- NiAl(110)–TiO₂(001) (brookite structure) interface: ML-r2SCAN+rVV10 with HSE06 band edges barrier height ΦBn 0.42 eV
- Cd(0001)–YTaO₄(010) (M′-fergusonite type) interface: ML-r2SCAN+rVV10 with HSE06 band edges barrier height ΦBn 0.96 eV
- CuPd(110) on LaOCl(001) (matlockite structure): ML-r2SCAN+rVV10 with HSE06 band edges barrier height ΦBn 1.97 eV
- Rh(001) on ZrO2(111) (baddeleyite structure): ML-r2SCAN+rVV10 with HSE06 band edges barrier height ΦBn 1.86 eV
- Zn(0001)–Si₂N₂O(110) (sinoite type) interface: ML-r2SCAN+rVV10 with HSE06 band edges barrier height ΦBn 4.07 eV
- Rh(111)–ScN(001) (rock salt type) interface: ML-r2SCAN+rVV10 with HSE06 band edges barrier height ΦBn 0.10 eV
- Ce(111)–HfO₂(111) (baddeleyite structure) interface: ML-r2SCAN+rVV10 with HSE06 band edges barrier height ΦBn 1.14 eV
- Ir(001)–Sc₂O₃(110) (bixbyite type) interface: ML-r2SCAN+rVV10 with HSE06 band edges barrier height ΦBn 2.71 eV
- Mg(0001)–SnO(001) (litharge type) interface: ML-r2SCAN+rVV10 with HSE06 band edges barrier height ΦBn -0.36 eV
- Rh(111)–Al-terminated LiAlO₂(101) (γ-LiAlO2 type) interface: ML-r2SCAN+rVV10 with HSE06 band edges barrier height ΦBn 3.53 eV
- Ru(0001)–ZrO2-terminated BaZrO₃(001) (cubic perovskite type) interface: ML-r2SCAN+rVV10 with HSE06 band edges barrier height ΦBn 1.79 eV
- In(101) on Na2O(111) (antifluorite structure): ML-r2SCAN+rVV10 with HSE06 band edges barrier height ΦBn 1.45 eV
- CuZn(110)–LiNbO₃(112̄0) (lithium niobate type) interface: ML-r2SCAN+rVV10 with HSE06 band edges barrier height ΦBn 0.75 eV
- Au(001)–LiF(110) (rock salt type) interface: ML-r2SCAN+rVV10 with HSE06 band edges barrier height ΦBn 6.49 eV
- Al(111) on MgF2(100) (rutile structure): ML-r2SCAN+rVV10 with HSE06 band edges barrier height ΦBn 2.08 eV
- NiAl(110) on Ti-ended PbTiO3(100) (tetragonal perovskite structure): ML-r2SCAN+rVV10 with HSE06 band edges barrier height ΦBn 0.55 eV
- W(110)–Ta₃N₅(011) (pseudobrookite type) interface: ML-r2SCAN+rVV10 with HSE06 band edges barrier height ΦBn 0.26 eV
- TiAl(101)–CdF₂(111) (fluorite type) interface: ML-r2SCAN+rVV10 with HSE06 band edges barrier height ΦBn 0.10 eV
- Al(111)–CaTiO₃(100) (orthorhombic perovskite type) interface: ML-r2SCAN+rVV10 with HSE06 band edges barrier height ΦBn 0.02 eV
- Sb(0001)–KBr(110) (rock salt type) interface: ML-r2SCAN+rVV10 with HSE06 band edges barrier height ΦBn 3.03 eV
- Cu₃Au(111)–CaZrO₃(001) (orthorhombic perovskite type) interface: ML-r2SCAN+rVV10 with HSE06 band edges barrier height ΦBn 2.08 eV
- Zr(0001)–TiO₂(100) (rutile structure) interface: ML-r2SCAN+rVV10 with HSE06 band edges barrier height ΦBn 0.31 eV
- Pt₃Sn(111)–ZnTiO₃(101̄4) (ilmenite type) interface: ML-r2SCAN+rVV10 with HSE06 band edges barrier height ΦBn 1.74 eV
- Re(0001) on KCl(001) (rock salt structure): ML-r2SCAN+rVV10 with HSE06 band edges barrier height ΦBn 2.78 eV